Surrogate-model predictions

formula; method; work of separation [J/m²]
P63/mmc Re(0001) on Fm-3m TbTe(100); ML-estimated r2SCAN+rVV10; 2.2